ML estimates for known or invented materials (not simulated directly).

ML-r2SCAN meta-GGA gives the (010) surface of Ti2TaO2Ru in C2/m a surface energy of 1.61 J/m2.
ML-r2SCAN meta-GGA gives a LaGe/ZnSe (001) stack an interface energy per unit area of -1.33 J/m2.
an ML model of a learned potential gives 36.7La<sub>2</sub>O<sub>3</sub>·30Al<sub>2</sub>O<sub>3</sub>·33.3SiO<sub>2</sub> glass a dens. of 4.51 g/cc.
ML-r²SCAN+rVV10 gives Zn(OH)I in Pmn2<sub>1</sub> an effective hole mass of 1.02 m_e.